# ML estimates for real and hypothetical materials

We ran ML-r2SCAN+rVV10 on Gd2SnSe5 [Pbam] and found that its elastic constant (C13) is 47 GPa.